Surrogate-model predictions

With surrogate r²SCAN+rVV10, we obtain for a Ce(001) coating on CoSi(001) (FeSi type) (remark: this method has passed no lab check, and failed one on pairs that react) a work of separation of 3.5 J/m². With surrogate r²SCAN+rVV10, we obtain for rhombohedral CaCN2(01-12) on top of tetragonal CaGeN2(001) a work of separation of 1.1 J/m². Calculations on P63/mmc AlTi4N3(0001) on Pmmn Ag3Sn(100) with surrogate r²SCAN+rVV10 yield a work of separation of 3.6 J/m². With surrogate r²SCAN+rVV10, we obtain for Fm-3m Cu(100) on F-43m GaP(100) (remark: this method failed a lab check: work of separation) a work of separation of 2.4 J/m². Calculations on rhombohedral SrCN2(01-12) on top of rhombohedral RbSmO2(10-14) with surrogate r²SCAN+rVV10 yield a work of separation of 0.7 J/m². Calculations on Pm-3m HfIr3(110) on Fm-3m Tl2PtCl6(110) with surrogate r²SCAN+rVV10 (remark: this method failed a lab check: work of separation) yield a work of separation of 1.9 J/m². With surrogate r²SCAN+rVV10, we obtain for Fm-3m YP(100) on I41md NbAs(103) a work of separation of 1 J/m². Calculations on orthorhombic SrSnO3(010) on top of orthorhombic Sb2Se3(100) with surrogate r²SCAN+rVV10 yield a work of separation of 0.4 J/m². Calculations on trigonal Si3N4(10-10) on top of orthorhombic OsSb2(110) with surrogate r²SCAN+rVV10 yield a work of separation of 1.2 J/m². Calculations on cubic LiZn(111) on top of tetragonal In(101) with surrogate r²SCAN+rVV10 yield a work of separation of 1.3 J/m². Calculations on tetragonal V3B2(100) on top of cubic TiRe(100) with surrogate r²SCAN+rVV10 yield a work of separation of 7.1 J/m². With surrogate r²SCAN+rVV10, we obtain for cubic HfRu(110) on top of cubic Co2MnSi(110) a work of separation of 4.4 J/m². With surrogate r²SCAN+rVV10, we obtain for hexagonal Zr5Al3C(0001) on top of trigonal SrMg2Sb2(0001) (remark: this method failed a lab check: work of separation) a work of separation of 2.6 J/m². Calculations on Pm-3m Ti3AlC(100) on P6/mmm YCu5(0001) with surrogate r²SCAN+rVV10 yield a work of separation of 3.1 J/m². With surrogate r²SCAN+rVV10, we obtain for orthorhombic Ag2BaSnSe4(010) on top of tetragonal ZnF2(110) a work of separation of 0.5 J/m². With surrogate r²SCAN+rVV10, we obtain for cubic PrMg2(110) on top of orthorhombic PtGe2(101) a work of separation of 2.8 J/m².